Properties predicted by machine learning (not simulated directly):

Calculations on amorphous As28Se72 with ML-r²SCAN+D3 (remark: a learned potential made the glass) yield a formation energy per atom of 0.01 eV atom⁻¹.